Surrogate-model predictions

Q: What does surrogate HSE06 give for tantalum substituting for hafnium beside a niobium atom occupying a hafnium site in HfO2 in Pca21?
A: The energy lowering upon pairing, Nb_Hf(-1) + Ta_Hf(-4) → Nb_Hf–Ta_Hf(-5) is -0.11 eV.